Estimated by a model fitted to DFT

ML-estimated r²SCAN+rVV10 gives Im-3m Nb(110) on C2/m Gd3BiO3(100) (remark: this method failed a lab check: work of separation) a work of separation of 2.68 J/m².
ML-estimated r²SCAN+rVV10 gives Cu3Ge(001) grown on Sr3SiO(010) (remark: this method failed a lab check: work of separation) a work of separation of 1.29 J/m².
ML-estimated r²SCAN+rVV10 predicts that Cmcm SnSe(010) on P4/nmm LaOBr(001) has a work of separation of 0.32 J/m².
ML-estimated r²SCAN+rVV10 gives CuGaSe2(110) grown on ScPtSb(110) a work of separation of 1.12 J/m².
ML-estimated r²SCAN+rVV10 predicts that Gd2BiO2(103) grown on SrS2(112) (remark: this method failed a lab check: work of separation) has a work of separation of 1.25 J/m².
ML-estimated r²SCAN+rVV10 predicts that Be(10-10) grown on HoHg(110) has a work of separation of 2.56 J/m².
ML-estimated r²SCAN+rVV10 predicts that Fm-3m PbF2(111) on I4/mmm Ba4As2O(001) has a work of separation of 0.64 J/m².
ML-estimated r²SCAN+rVV10 predicts that Pnma SrCaSn(100) on Pm-3m Na3OCl(100) has a work of separation of 1.24 J/m².
ML-estimated r²SCAN+rVV10 gives P-31c Ti3O(0001) on Fd-3m HfMo2(111) a work of separation of 5.75 J/m².
ML-estimated r²SCAN+rVV10 predicts that LiTaO3(11-20) grown on YTaO4(010) has a work of separation of 1.73 J/m².
ML-estimated r²SCAN+rVV10 gives NbAs(101) grown on InSb(110) (remark: this method failed a lab check: work of separation) a work of separation of 1.43 J/m².
ML-estimated r²SCAN+rVV10 gives I41md TaAs(103) on Immm Na2PtO2(011) (remark: this method failed a lab check: work of separation) a work of separation of 0.58 J/m².
ML-estimated r²SCAN+rVV10 gives Im-3m Ra(110) on P63/mmc Mg(0001) a work of separation of 0.89 J/m².
ML-estimated r²SCAN+rVV10 predicts that Pnma TiSi(110) on P63/mmc Ti2GaN(0001) has a work of separation of 3.94 J/m².
ML-estimated r²SCAN+rVV10 gives Ti2GaC(0001) grown on V5Si3(101) a work of separation of 4.34 J/m².
ML-estimated r²SCAN+rVV10 predicts that Zr2InN(0001) grown on SrGa2Te4(110) (remark: this method failed a lab check: work of separation) has a work of separation of 2.47 J/m².
ML-estimated r²SCAN+rVV10 gives IrO2(101) grown on HfW2(111) a work of separation of 6.15 J/m².
ML-estimated r²SCAN+rVV10 gives P4/mmm TiAl(001) on Fm-3m SnTe(100) (remark: this method failed a lab check: work of separation) a work of separation of 3.16 J/m².
ML-estimated r²SCAN+rVV10 predicts that Ta2AlC(0001) grown on Ir(111) has a work of separation of 6.62 J/m².
ML-estimated r²SCAN+rVV10 gives Ti(0001) grown on Ti3SiC2(0001) a work of separation of 5.52 J/m².
ML-estimated r²SCAN+rVV10 gives Pnma NiSi(001) on I4/mmm In(110) a work of separation of 1.84 J/m².
ML-estimated r²SCAN+rVV10 predicts that ZrNi3(0001) grown on Mo2C(010) has a work of separation of 4.37 J/m².
ML-estimated r²SCAN+rVV10 predicts that NbIr(110) grown on Sb2Se3(101) (remark: this method failed a lab check: work of separation) has a work of separation of 2.28 J/m².
ML-estimated r²SCAN+rVV10 predicts that TaB(111) grown on NbC(100) has a work of separation of 3.14 J/m².
ML-estimated r²SCAN+rVV10 predicts that Pt2Ge3(100) grown on Zr2Si(101) has a work of separation of 3.87 J/m².
ML-estimated r²SCAN+rVV10 predicts that Mo3B2(100) grown on Y2Ge2O7(001) (remark: this method failed a lab check: work of separation) has a work of separation of 1.62 J/m².
ML-estimated r²SCAN+rVV10 predicts that Ti2C(110) grown on NbRuSb(110) (remark: this method failed a lab check: work of separation) has a work of separation of 3.25 J/m².
ML-estimated r²SCAN+rVV10 gives TiAl(101) on CoSi2(110) (fluorite structure) (remark: this method has passed no lab check, and failed one on pairs that react) a work of separation of 3.57 J/m².
ML-estimated r²SCAN+rVV10 predicts that F-43m GaP(111)B on F-43m ZnSe(111)A has a work of separation of 1.91 J/m².
ML-estimated r²SCAN+rVV10 predicts that FeF2(001) grown on cubic GaN(100) has a work of separation of 3.21 J/m².
ML-estimated r²SCAN+rVV10 gives P6/mmm ThIr5(10-10) on Fm-3m Cu(110) a work of separation of 3.6 J/m².
ML-estimated r²SCAN+rVV10 gives MgAu(110) grown on Mo2N(100) a work of separation of 2.26 J/m².